Surrogate-model predictions

estimated r²SCAN+rVV10 predicts that ZnGa2O4(110) [Fd-3m]/AlInAs2(112) [P-4m2] [zincblende (110)] has a separation work of 1.4 J/m2.
estimated r²SCAN+rVV10 predicts that Pnnm FeSe2(010) on I4/mmm Sm2O2Te(103) has a separation work of 0.69 J/m2.
estimated r²SCAN+rVV10 predicts that the NaCl(110) (rock salt structure)–Pt(111) interface (remark: this method failed a lab check: a work of adhesion's change between two substrates) has an ideal work of separation (W_sep) of 0.67 J/m2.
estimated r²SCAN+rVV10 gives Fm-3m K2SnCl6(110) on Fm-3m NaH(100) a separation work of 0.16 J/m2.
estimated r²SCAN+rVV10 predicts that Pnma TiSi(110) on Pnma YCrO3(100) (remark: this method failed a lab check: work of separation) has a separation work of 2.29 J/m2.
estimated r²SCAN+rVV10 predicts that La2Hf2O7(110) [Fd-3m]/LaAlO3(10-14) [R-3c] has a separation work of 1.1 J/m2.
estimated r²SCAN+rVV10 gives ZrTe2(0001) [P-3m1]/HfTe5(010) [Cmcm] a separation work of 0.24 J/m2.
estimated r²SCAN+rVV10 predicts that CuMnAs(001) [P4/nmm]/SrSn2As2(0001) [R-3m] has a separation work of 1.4 J/m2.
estimated r²SCAN+rVV10 predicts that LaGa2(10-11) [P6/mmm]/AgInS2(110) [I-42d] (remark: this method failed a lab check: work of separation) has a separation work of 1.45 J/m2.
estimated r²SCAN+rVV10 gives the RuO2(110) (rutile structure)–Li(110) interface (remark: this method has passed no lab check, and failed one on pairs that react) an ideal work of separation (W_sep) of 3.53 J/m2.
estimated r²SCAN+rVV10 predicts that BeTe(100) [F-43m]/AlAs(100) [F-43m] has a separation work of 2 J/m2.
estimated r²SCAN+rVV10 gives LaRu2(111) [Fd-3m]/HoS(100) [Fm-3m] a separation work of 1.69 J/m2.
estimated r²SCAN+rVV10 gives Fm-3m NaCl(110) on Fd-3m ZnCr2O4(100) a separation work of 0.89 J/m2.
estimated r²SCAN+rVV10 gives Cu6Sn5(100) [C2/c]/MoO2(001) [P42/mnm] a separation work of 1.26 J/m2.
estimated r²SCAN+rVV10 predicts that Cr5B3(001) [I4/mcm]/NaLuS2(10-14) [R-3m] (remark: this method failed a lab check: work of separation) has a separation work of 2.11 J/m2.
estimated r²SCAN+rVV10 gives NbN(10-10) [P-6m2]/PrMg(110) [Pm-3m] a separation work of 2.56 J/m2.